Rough figures, taken from calculations and perturbed at random

We ran approximate r2SCAN on migration of interstitial iron in SiC in P63mc (4H, charge 0, unpaired electrons: 2) and found that its hopping barrier for long-range diffusion (within the (0 0 1) plane) is 1.72 eV.